Crystal, Method, Remark, W_sep [J m⁻²]
Fm-3m Rb2PtCl6(111) on I4/mmm Ba2SnO4(001), ML-r²SCAN+rVV10, this method failed a lab check, 0.34